Surrogate-model predictions for known or invented materials

[ML-r²SCAN] Y2Mn3Ni in Ima2, interchange of one Ni atom and one Mn atom, charge: 0: close anti-site pair energy = 0.2 eV
[ML-HSE06+D3] AuGeSe in Pca2_1: predicted energy gap = 0.0 eV
[ML-r2SCAN+rVV10] In2SiSe (110) in I-42d, from the bulk band edges: ionization potential = 5.2 eV
[ML-r²SCAN] sodium tetrathioarsenate in I-42m: mean linear CTE at 300 K = 27 ×10⁻⁶ K⁻¹
[ML-r2SCAN+rVV10 with HSE06 band edges] monolayer BiOI on TaS2 (remark: this method failed a lab check): Schottky barrier to the conduction band = 1.2 eV
[ML-r2SCAN+U] Y2BaHfB6 in P2_1/c: Drude plasma energy ħΩ_p = 2.5 eV
[ML-r2SCAN+rVV10] Mg2HgS3 in Cc: predicted energy gap = 2.3 eV
[ML-r2SCAN+rVV10] BiSbPb6S10 in P4/nmm: formation enthalpy = -0.5 eV/atom
[ML-r²SCAN] LiCl in P63/mmc, (0001) surface: ionization potential = 7.8 eV
[ML-r2SCAN+rVV10 with HSE06 band edges] Li3PO4(110) (lithiophosphate type) with a NiAl(110) overlayer: Schottky barrier to the conduction band = 4.5 eV
[ML-HSE06] K2CdPa2O8·2H2O in P-1, (01-1) surface, from the bulk band edges: ionization potential = 6.3 eV
[ML-r²SCAN] Hf4SmAg5 in P4/mmm: shear elastic modulus = 35 GPa